Estimates, from a fitted model

ML-estimated shear sound velocity [m/s]
W0.99Nb0.01 = 2893
PrSbO4 = 3021
Ba2InGaO5 = 2687
Ge3V2 = 3590
CuSbZr [F-43m] = 2662
SrLi4PtC2O8 = 2569